amorphous Si₈₀Te₂₀; ML-r²SCAN+rVV10 (remark: a learned potential made the glass); formation energy per atom (E_form): 0.16 eV atom⁻¹